To the reader: each result here is what a machine-learned model estimates the named functional would give, not a calculation or measurement. Some random noise has been added.

For the interfacial segregation energy (energy at the preferred interface site, taking the semiconductor interior as zero) for substitutional Al located at the SiGe(001)/amorphous Al0.6Hf0.4O1.7 boundary (remark: an idealized interface; a learned potential made the glass), the ML-predicted r2SCAN value is about -0.6 eV.
Turning to one Hf atom in place of a host Sn atom and an interstitial Mo atom in adjacent positions in the SnO lattice, the ML-predicted HSE06 complex binding energy (sum of the two neutral formation energies minus that of the neutral pair) amounts to about -0.4 eV.
Applied to a monovacancy with one Sn and two P substituted in its first shell in Ge (Fd-3m) (remark: all defects neutral), ML-predicted HSE06 gives the total cluster binding energy as 3.49 eV.
When Al at a site normally held by Ge at the TiN/Ge(001) interface (remark: an idealized interface) is treated with ML-predicted r2SCAN, the energy of segregation (dopant at the optimal interface site minus dopant in the semiconductor) is about -0.47 eV.
The ML-predicted HSE06 functional places the neutral-pair binding energy (positive when the pair is more stable than its separate neutral parts) for TiO2 (P42/mnm) containing an extra Na atom between lattice sites and Ba on the Ti sublattice as nearest neighbours at 3.41 eV.
In the ML-predicted r2SCAN description of an extra S atom between lattice sites placed at the amorphous Ta0.7La0.3O2.2-on-Si(001) interface (remark: an idealized interface; a learned potential made the glass), the segregation energy (best interface site versus semiconductor bulk, negative values favour pile-up) is about -1.4 eV.
Next is Pd at an interstitial site sitting between the NiGe (MnP type) film and the Ge(111) surface (remark: an idealized interface), where ML-predicted r2SCAN puts the dopant segregation energy (positive if the dopant prefers the semiconductor interior to every interface site) at -1.32 eV.
When Hf at an interstitial site at the plane of contact between Ti3Rh5 and Si(111) (remark: an idealized interface) is treated with ML-predicted r2SCAN, the interface segregation energy is -3.2 eV.
ML-predicted r2SCAN puts the bulk-to-interface transfer energy (dopant energy at the best interface site minus that in the semiconductor) for Na at an interstitial site at the junction of amorphous Dy0.9Si0.1O1.55 and SiGe(001) (remark: an idealized interface; a learned potential made the glass) at -3.1 eV.
The short answer is that the ML-predicted r2SCAN+rVV10 relaxed separation work for an interface holding S at 0.39 monolayer coverage between CuPd(110) and monoclinic tungsten trioxide-type WO3(010) (remark: this method failed a lab check: a work of adhesion's change between two substrates) is about 0.45 J/m².
The predicted binding energy (cost of moving the two defects far apart, all species neutral) for a single O interstitial and a single O atom replacing Si on neighbouring sites in SiGe, ordered as zinc blende (the real alloy is random), using ML-predicted HSE06, is 1.4 eV.
Applied to the Ti(0001)/WC-ended ζ-Fe2N-type W2C(110) stack with an amount of S equivalent to 0.64 ML between the layers (remark: not checked against measurements), ML-predicted r2SCAN gives the work of adhesion (energy per area to part the interface into relaxed surfaces, leaving the impurity where the energy is lower) as 2.89 J/m2.
The value we adopt for the ML-predicted r2SCAN segregation energy (energy change on moving the dopant from inside the semiconductor to its most stable interface site) of Al at a site normally held by Si sitting between the HfGe film and the Si(111) surface (remark: an idealized interface) is about -1.4 eV.
